Rough figures, taken from calculations and perturbed at random

Compound & Symmetry & System & Method & Remark & Result \\
\hline
4H-SiC & P63mc & nearest-neighbour pair of the Al_Si substitutional defect and the C interstitial & approximate HSE06 & - & energy gain upon Al_Si(-1) + C_i(+2) → Al_Si–C_i(+1) 1.29 eV \\
monoclinic HfO2 & - & Sc_Hf-Li_i complex & approximate HSE06 & - & pair binding energy (Sc_Hf(0) + Li_i(+1) → Sc_Hf–Li_i(+1)) 0.24 eV \\
2H-WSe2 & P63/mmc & vacant Se site directly beside Mo at a site normally held by W & approximate HSE06 & - & binding energy (positive if they attract) (between neutral defects) 0.44 eV \\
wurtzite GaN & P63mc & Al on Ga's site next to Ca on Ga's site & approximate HSE06 & - & binding energy associated with Al_Ga(0) + Ca_Ga(0) → Al_Ga–Ca_Ga(0) 0.23 eV \\
wurtzite AlN & - & complex of Ca substituting for Al and Li replacing an Al atom & approximate HSE06 & the host may rearrange around Ca_Al–Li_Al(+1) & energy gain upon Ca_Al(0) + Li_Al(+1) → Ca_Al–Li_Al(+1) 1.43 eV \\
β-Ga2O3 & C2/m & Sn at a site normally held by Ga paired with N occupying one O site at nearest-neighbour distance & approximate HSE06 & - & binding energy with pair and constituents neutral 2.84 eV \\
beta-Si3N4 & P63/m & Mg atom occupying a Si site beside a C_Si substitution & approximate HSE06 & - & binding energy (positive if they attract) (C_Si(0) + Mg_Si(-2) → C_Si–Mg_Si(-2)) 0.57 eV \\
hafnon (HfSiO4) & - & V_O defect immediately neighbouring one H atom in an interstitial position & approximate HSE06 & - & neutral binding energy 2.62 eV \\
A-type La2O3 & - & vacancy of O next to a vacancy of O & approximate HSE06 & v_O–v_O(+4) may not be converged & pair binding energy (v_O(+2) + v_O(+2) → v_O–v_O(+4)) -1.13 eV \\
α-quartz SiO2 & - & As atom occupying a Si site next to S on the O site & approximate HSE06 & - & energy released by the reaction As_Si(+1) + S_O(0) → As_Si–S_O(+1) 1.15 eV \\
rutile TiO2 & - & Ga-on-Ti substitution immediately neighbouring an interstitial H atom & approximate HSE06 & sensitive to the host's soft mode & binding energy (positive if they attract) (between neutral defects) 2.79 eV \\
zinc-blende InP & - & Cd on In's site next to interstitial H & approximate HSE06 & - & binding energy (positive if they attract) (Cd_In(-1) + H_i(+1) → Cd_In–H_i(0)) 0.88 eV \\
monoclinic ZrO2 & - & Nb_Zr-O_i pair & approximate HSE06 & Nb_Zr–O_i(+1) is lower with its parts further apart & fixed-charge binding energy for Nb_Zr(+1) + O_i(0) → Nb_Zr–O_i(+1) -0.33 eV \\